ML estimates for possibly hypothetical materials (not calculations).

When a (0 0 1)-oriented surface of BaSbS₂F in No. 2 (from the bulk band edges) is calculated with ML-HSE, the ionization potential is 6.07 eV.
When Tl₂FeAs₃O₁₂ in No. 20 is calculated with ML-HSE, the estimated band gap is 2.60 eV.
We ran ML-r²SCAN on the (12-31) surface of Y2Ni12Ge7 in P-6 and found that its work function is 4.33 eV.
When the (201) surface of KBa4GeSe4 in P-42m (from the bulk band edges) is calculated with ML-HSE, the ionization potential is 3.11 eV.
When TiMo₂Se₄S₂ in No. 156 is calculated with ML-r²SCAN+rVV10, the formation energy is -0.95 eV per atom.
We ran ML-r²SCAN with HSE06 band edges on the RhSn₂/3C-SiC(110) interface (remark: this method failed a lab check) and found that its electron barrier is 0.72 eV.
We ran ML-r²SCAN on ScZr3H in Pmn21 and found that its shear modulus is 39.2 GPa.
We ran ML-r²SCAN+rVV10 with HSE06 band edges on CuPd(110) bonded to Sr-terminated SrHfO₃(010) (orthorhombic perovskite structure) and found that its electron barrier is 3.03 eV.
We ran ML-r²SCAN on Hf2Cr3Rh3N4 in I4/m and found that its bulk modulus is 226 GPa.
We ran ML-HSE on amorphous As₀.₅₅Sb₀.₂₃Te₀.₂₂ (remark: a learned potential made the glass) and found that its estimated gap without tail states is 1.30 eV.
We ran ML-r²SCAN on NbSi on amorphous SiO2 (remark: a learned potential made the glass; this method failed a lab check) and found that its effective work function is 4.23 eV.
When a (21-31)-oriented surface of Sr₄AsI₅ in No. 174 is calculated with ML-r²SCAN, the ionization potential is 4.51 eV.
When Ti on Si's site in Ca7NbSi4O17F in Pc is calculated with ML-DD-RSH-CAM (remark: further charges may be stable), the transition level above valence band (0/-1) is 6.44 eV.
We ran ML-r²SCAN+rVV10 on Ba₂Zr₅Al₃Se₁₂S₅ in No. 36 and found that its estimated band gap is 0.00 eV.
When Ba0.5Sr0.5HfO3/LaGaO3 on GdScO3(001) is calculated with an ML model of a dielectric-dependent hybrid + spin-orbit coupling (remark: this method failed a lab check), the hole barrier from the first layer into the second is -0.36 eV.
When Na₃LiCo₆O₁₄ in No. 46 is calculated with ML-r²SCAN+U, the bulk modulus is 97 GPa.
When a (0 1 1)-oriented surface of ScCuTeS in No. 14 is calculated with ML-r²SCAN+rVV10, the surface energy is 0.53 J/m².
When Y3W(PO4)4 in P-1 is calculated with ML-r²SCAN, the hole mass is 23.2 m_e.
We ran ML-r²SCAN, quasi-harmonic to first order on Rb2Al2O(OH)6 in P-1 and found that its mean linear thermal expansion at 300 K by r2SCAN is 24.9 10⁻⁶/K.
When a (10-11)-oriented surface of Ge₂PtTl in No. 194 is calculated with ML-r²SCAN, the work function is 4.14 eV.
When the junction between InₓGa₁₋ₓSb (x = 0.4375) and CdSe, coherently strained to (001)-oriented In₀.₃₇₅Al₀.₆₂₅Sb is calculated with ML-HSE06 + spin-orbit coupling (remark: this method failed a lab check), the hole barrier from the first layer into the second is 1.27 eV.
We ran ML-r²SCAN on MnZrO₄ in No. 143 and found that its electronic permittivity by r2SCAN is 6.97.
When Pnma Ru4Si3(001) on Fm-3m BaO(100) is calculated with ML-r²SCAN+rVV10 with HSE06 band edges (remark: this method failed a lab check), the electron barrier is 0.63 eV.
We ran ML-r²SCAN on the Zr₃Pt–a-Al₂O₃ interface, interfacial oxygen 7 nm⁻² (remark: a learned potential made the glass) and found that its unrelaxed work of separation is 2.88 J/m².
We ran ML-r²SCAN on Mg3Te3Ir2Pd6 in Cm and found that its shear modulus is 32.8 GPa.
We ran ML-r²SCAN+rVV10 on Pm-3m ScPt(110) on F-43m GaAs(110) (remark: this method failed a lab check) and found that its work of separation is 1.79 J/m².
When the junction between Sr₀.₅Pb₀.₅Sn₀.₅Ti₀.₅O₃ and CaHfₓSn₁₋ₓO₃ (x = 0.25), coherently strained to (001)-oriented KNbO₃ is calculated with an ML model of a dielectric-dependent hybrid + spin-orbit coupling (remark: this method failed a lab check), the hole barrier from the first layer into the second is 1.40 eV.
When Rb₂KCeF₆ in No. 225 is calculated with ML-r²SCAN+U, the bulk modulus is 34.0 GPa.
When Gd₂Ge₂O₇ in No. 227 is calculated with ML-DD-r²SCANH with spin-orbit coupling, the estimated band gap is 5.97 eV.
When SrCaCdAs2 in Cmc21 is calculated with ML-r²SCAN+rVV10 (remark: without LO-TO splitting), the highest zone-center phonon frequency is 238 cm⁻¹.
When N on O's site in BaMoO4 in I41/a is calculated with ML-HSE (remark: further charges may be stable), the transition level above valence band (0/-1) is 2.57 eV.
When Cl on Te's site in Li3AlGaAg3Te6 in P21/c is calculated with ML-HSE (remark: further charges may be stable), the transition level above valence band (+1/0) is 1.28 eV.